# Neural-network predictions for real and hypothetical materials (not first-principles results)

At the ML-r2SCAN with HSE06 band edges level, tin incorporated on the sulfur sublattice (SnS) in La₃S₃Sb (space group C2/m) (remark: further charges may be stable) shows a (+1/0) CTL above the VBM of 0.17 eV.
At the ML-DD-RSH-CAM level, interstitial H in Cd3SiO5 (space group P4/nmm) (remark: further charges may be stable) shows a (+1/0) CTL above the VBM of 3.69 eV.
At the ML-HSE06 level, chlorine incorporated on the oxygen sublattice (ClO) in orthorhombic HfO₃Sr (space group Pnma) (remark: further charges may be stable) shows a (+1/0) CTL above the VBM of 5.83 eV.
According to ML-DD-RSH-CAM, a vacant silicon site (VSi) in As₂BiCs₅Si (space group P2₁/m) (remark: further charges may be stable) has a (+1/0) CTL above the VBM of 0.54 eV.
According to ML-DD-RSH-CAM, silicon incorporated on the nitrogen sublattice (SiN) in FNSr₂ (space group Fd3̄m) (remark: further charges may be stable) has a (+1/0) CTL above the VBM of 1.94 eV.
According to ML-HSE06, magnesium incorporated on the copper sublattice (MgCu) in CuInSe₂ (space group I4̄2d) (remark: further charges may be stable) has a (+1/0) CTL above the VBM of 0.78 eV.
At the ML-r2SCAN with HSE06 band edges level, interstitial O in Sr3SeO6 (space group P21/c) (remark: further charges may be stable) shows a (+1/0) CTL above the VBM of 1.18 eV.
According to ML-HSE06, Sb on Sn's site in SnGe2TeO6 (space group I213) (remark: further charges may be stable) has a (+1/0) CTL above the VBM of 2.55 eV.
According to ML-r2SCAN+rVV10 with HSE06 band edges, copper incorporated on the zinc sublattice (CuZn) in Rh₂S₆SiZn (space group I4₁/amd) (remark: further charges may be stable) has a (+1/0) CTL above the VBM of 0.30 eV.
At the ML-HSE06 level, the strontium self-interstitial (Srᵢ) in O₈Se₃Sr₂ (space group P1̄) (remark: further charges may be stable) shows a (+1/0) CTL above the VBM of 2.87 eV.
At the ML-HSE06 level, iron incorporated on the niobium sublattice (FeNb) in KNb₃O₈ (space group Cmcm) (remark: further charges may be stable) shows a (+1/0) CTL above the VBM of 0.78 eV.
According to ML-r2SCAN+rVV10 with HSE06 band edges, a tantalum antisite on the rhodium site (TaRh) in GeRhTa (space group F4̄3m) (remark: further charges may be stable) has a (+1/0) CTL above the VBM of 0.82 eV.
According to ML-HSE06, a vacant oxygen site (VO) in double perovskite Ba₂MgO₆Te (remark: further charges may be stable) has a (+1/0) CTL above the VBM of 2.10 eV.
According to ML-r2SCAN+rVV10 with HSE06 band edges, a vacant carbon site (VC) in C₁₀H₁₄CoN₈O₂ (space group C2/m) (remark: further charges may be stable) has a (+1/0) CTL above the VBM of 0.58 eV.
According to ML-r2SCAN with HSE06 band edges, hydrogen in an interstitial position (Hᵢ) in BiBrMoS₄ (space group C2/m) (remark: further charges may be stable) has a (+1/0) CTL above the VBM of 1.32 eV.
At the ML-r2SCAN with HSE06 band edges level, the nitrogen self-interstitial (Nᵢ) in Ba₂CN₂O (space group R3̄m) (remark: further charges may be stable) shows a (+1/0) CTL above the VBM of 1.30 eV.
According to ML-DD-RSH-CAM, interstitial O in Mg(NO3)2 (space group Pa-3) (remark: further charges may be stable) has a (+1/0) CTL above the VBM of 3.38 eV.
At the ML-DD-RSH-CAM level, hydrogen in an interstitial position (Hᵢ) in Ag₂CdO₄ (space group I4₁/a) (remark: further charges may be stable) shows a (+1/0) CTL above the VBM of 2.03 eV.
At the ML-HSE06 level, sulfur incorporated on the phosphorus sublattice (SP) in P₄Sr₃ (space group Fdd2) (remark: further charges may be stable) shows a (+1/0) CTL above the VBM of 0.59 eV.
At the ML-HSE06 level, nitrogen incorporated on the oxygen sublattice (NO) in O₄PdSe (space group C2/c) (remark: further charges may be stable) shows a (+1/0) CTL above the VBM of 0.60 eV.
At the ML-HSE06 level, chlorine incorporated on the sulfur sublattice (ClS) in Co₂GeS₄ (space group I4̄2m) (remark: further charges may be stable) shows a (+1/0) CTL above the VBM of 1.68 eV.
At the ML-HSE06 level, a phosphorus antisite on the beryllium site (PBe) in BeP₂ (space group I4₁/a) (remark: further charges may be stable) shows a (+1/0) CTL above the VBM of 1.40 eV.
According to ML-HSE06, lanthanum incorporated on the barium sublattice (LaBa) in BaBi₂Mg₂ (space group P3̄m1) (remark: further charges may be stable) has a (+1/0) CTL above the VBM of 1.14 eV.
At the ML-HSE06 level, tellurium incorporated on the arsenic sublattice (TeAs) in As₂Ba₃O₈ (space group R3̄m) (remark: further charges may be stable) shows a (+1/0) CTL above the VBM of 4.13 eV.
According to ML-HSE06, a vacant boron site (VB) in B₂BeO₄ (space group I4̄) (remark: further charges may be stable) has a (+1/0) CTL above the VBM of 1.76 eV.
According to ML-r2SCAN with HSE06 band edges, Zn on Li's site in LiZnBe2AlS5 (space group Cmc21) (remark: further charges may be stable) has a (+1/0) CTL above the VBM of 3.85 eV.
According to ML-DD-RSH-CAM, niobium incorporated on the barium sublattice (NbBa) in AlBaBiO₆Ti (space group C2/c) (remark: further charges may be stable) has a (+1/0) CTL above the VBM of 4.03 eV.
According to ML-HSE06, a selenium antisite on the bismuth site (SeBi) in Bi₂Se₄Sr (space group Fddd) (remark: further charges may be stable) has a (+1/0) CTL above the VBM of 0.67 eV.
At the ML-DD-RSH-CAM level, the silicon self-interstitial (Siᵢ) in Ba₄Sb₄Si (space group Pa3̄) (remark: further charges may be stable) shows a (+1/0) CTL above the VBM of 0.63 eV.
At the ML-HSE06 level, a vacant nitrogen site (VN) in C₉H₁₆BNS (space group Cc) (remark: further charges may be stable) shows a (+1/0) CTL above the VBM of 0.62 eV.
At the ML-r2SCAN with HSE06 band edges level, arsenic incorporated on the silicon sublattice (AsSi) in In₂O₈Si₂Sr (space group C2/c) (remark: further charges may be stable) shows a (+1/0) CTL above the VBM of 3.87 eV.
According to ML-HSE06, interstitial Co in CoF3 (space group Pnma) (remark: further charges may be stable) has a (+1/0) CTL above the VBM of 3.73 eV.